Machine-learning estimates, not calculations

Formula	Functional	Remark	Result
polar orthorhombic hafnia-structured HfO2(110)–La(001) interface	estimated r²SCAN+rVV10	this method failed a lab check: a work of adhesion's change between two substrates	ideal work of separation (W_sep) 1.85 J m⁻²
rhombohedral RbYS2(10-14) with a cubic Mg2Ge(110) overlayer	estimated r²SCAN+rVV10	-	separation work 0.8 J m⁻²
ZnTiO3(0001)–Cr(110) interface	estimated r²SCAN+rVV10	this method failed a lab check: a work of adhesion's change between two substrates	ideal work of separation (W_sep) 1.23 J m⁻²
orthorhombic inverse perovskite Sr3SiO(010) with a monoclinic InTaO4(010) overlayer	estimated r²SCAN+rVV10	-	separation work 1.58 J m⁻²
cubic Cs2SnCl6(110) with a half-Heusler NbFeSb(110) overlayer	estimated r²SCAN+rVV10	-	separation work 1.49 J m⁻²
P63/mcm Zr5Al3C(10-10) on F-43m ZnSe(110)	estimated r²SCAN+rVV10	this method failed a lab check: work of separation	separation work 1.65 J m⁻²
trigonal MgBe2N2(0001) with an antifluorite Be2C(111) overlayer	estimated r²SCAN+rVV10	-	separation work 3.3 J m⁻²
rhombohedral Sb2TeSe2(0001) with a hexagonal K3Sb(10-10) overlayer	estimated r²SCAN+rVV10	-	separation work 0.33 J m⁻²
ζ-Fe2N-type W2C(010) with a bct In(101) overlayer	estimated r²SCAN+rVV10	-	separation work 2.69 J m⁻²
R-3m Sb(0001) on I4/mcm Ir3Si(110)	estimated r²SCAN+rVV10	-	separation work 2.8 J m⁻²
P63/mmc Zr(10-10) on F-43m AlSb(110)	estimated r²SCAN+rVV10	this method failed a lab check: work of separation	separation work 2.41 J m⁻²
cubic GaN(110) with a B2 SmRh(100) overlayer	estimated r²SCAN+rVV10	this method failed a lab check: work of separation	separation work 2.84 J m⁻²
CsCl-type ErMg(110) with a cubic HfRu(110) overlayer	estimated r²SCAN+rVV10	-	separation work 3.2 J m⁻²
Fm-3m Au(110) on P63/mmc MoSe2(0001)	estimated r²SCAN+rVV10	this method failed a lab check: work of separation	separation work 0.91 J m⁻²
NaCl-type GdSb(100) with a L12 Ni3Si(100) overlayer	estimated r²SCAN+rVV10	-	separation work 2.72 J m⁻²
C2221 Y3TaO7(110) on C2/c LuNbO4(22-1)	estimated r²SCAN+rVV10	-	separation work 2.88 J m⁻²
hexagonal Hf2S(10-12) with a hexagonal NbAu2(11-20) overlayer	estimated r²SCAN+rVV10	-	separation work 3.71 J m⁻²
hexagonal ZrB2(0001) with a cubic FeNi3(111) overlayer	estimated r²SCAN+rVV10	-	separation work 5.04 J m⁻²
hexagonal La(0001) with a hexagonal Hf2S(10-12) overlayer	estimated r²SCAN+rVV10	-	separation work 2.49 J m⁻²
Pm-3m RuAl(110) on R-3m LiRhO2(10-14)	estimated r²SCAN+rVV10	this method failed a lab check: work of separation	separation work 2.66 J m⁻²
P63/mmc PtSn(10-10) on P21/m MoTe2(001)	estimated r²SCAN+rVV10	-	separation work 0.57 J m⁻²
anti-ThCr2Si2-type Gd2BiO2(103) with a tetragonal Ti2N(210) overlayer	estimated r²SCAN+rVV10	-	separation work 2.76 J m⁻²
Pnma NiSi(001) on P-421c Pd4Se(100)	estimated r²SCAN+rVV10	-	separation work 4.17 J m⁻²
oP10-CrB4(101) with a cubic ScAs(100) overlayer	estimated r²SCAN+rVV10	-	separation work 2.14 J m⁻²
CuAu-type NbIr(101) with a hexagonal Ti(10-10) overlayer	estimated r²SCAN+rVV10	-	separation work 4.72 J m⁻²
trigonal AgScSe2(10-10) with a tetragonal NbAs(001) overlayer	estimated r²SCAN+rVV10	this method failed a lab check: work of separation	separation work 2.43 J m⁻²
P4/mmm TiAl(110) on I-42d CuGaSe2(110)	estimated r²SCAN+rVV10	this method failed a lab check: work of separation	separation work 1.69 J m⁻²
hexagonal AlN(11-20) with a cubic TaIr3(111) overlayer	estimated r²SCAN+rVV10	this method failed a lab check: work of separation	separation work 2.92 J m⁻²
monoclinic HfS3(001) with a tetragonal SnO2(101) overlayer	estimated r²SCAN+rVV10	-	separation work 0.3 J m⁻²
Fm-3m ScB12(111) on Fddd TiGe2(010)	estimated r²SCAN+rVV10	-	separation work 3.35 J m⁻²
I4/mmm MoSi2(001) on R-3m NaRhO2(10-14)	estimated r²SCAN+rVV10	this method failed a lab check: work of separation	separation work 3.6 J m⁻²
tetragonal CoGa3(111) with a cubic Laves phase YNi2(111) overlayer	estimated r²SCAN+rVV10	-	separation work 3.09 J m⁻²